Note: every value here is a machine-learned estimate of the named method's result; none was calculated or measured. Some random noise has been added.

Turning to interstitial cobalt bound to a complex of one vacancy and three Mg on adjoining lattice sites in diamond cubic Si (Fd-3m), the ML-hybrid DFT (HSE06) incremental binding energy (separate cluster and interstitial minus the combined complex, all neutral) amounts to about 2.39 eV.
According to ML-hybrid DFT (HSE06), the interstitial-to-cluster binding energy for a complex of one vacancy and one P on adjoining lattice sites in germanium (Ge) after capturing one hafnium atom in an interstitial position (remark: all defects neutral) equals 3.41 eV.
[ML-hybrid DFT (HSE06)] The interstitial trapping energy for a vacancy with four Be on neighbouring lattice sites in Si-I with interstitial sodium attached (remark: all defects neutral) is 3.33 eV.
Within the ML-hybrid DFT (HSE06) approximation, the binding energy (> 0 is attractive) for neutral defects for S on Ge's site next to interstitial S in diamond-cubic Ge (Fd-3m) takes the value about 1.41 eV.
Question: For a vacancy whose nearest neighbours include three B and one Al in diamond cubic Si (Fd-3m), what is the cluster binding energy (isolated neutral vacancy and dopants minus the neutral cluster) in ML-hybrid DFT (HSE06)? Answer: 2.89 eV.
ML-hybrid DFT (HSE06) binding energy (positive if they attract) (between neutral defects) for bromine at a substitutional site paired with selenium at a substitutional site in Ge: about 1.6 eV.
Method: ML-hybrid DFT (HSE06); property: binding energy Eb (positive if bound) for neutral pair from neutral constituents; structure: N on Si's site next to interstitial F in zinc-blende SiGe (F-43m, an ordered alloy); value: 1.7 eV.
System: As on Ge's site next to C on Ge's site in diamond-cubic Ge (Fd-3m); functional: ML-hybrid DFT (HSE06); binding energy (positive if they attract) (between neutral defects): about 0.0 eV.
Note that the ML-hybrid DFT (HSE06) E_bind (energy cost of separating the pair) for neutral pair from neutral constituents for substitutional platinum neighboring substitutional bismuth in Ge (germanium) is 1.4 eV.
ML-hybrid DFT (HSE06) puts the complex binding energy for neutral pair from neutral constituents (> 0 is attractive) for Al in an interstitial position next to a substitutional P impurity at the Ge site in zinc-blende GeSi (F$\bar{4}$3m, long-range-ordered alloy) at 0.7 eV.
The ML-hybrid DFT (HSE06) data give the pairing energy (energy released on pairing) for neutral pair from neutral constituents for sulfur at the silicon position adjacent to antimony at the silicon position in zinc-blende SiGe (F-43m, no. 216, an ordered alloy) as about 0.5 eV.
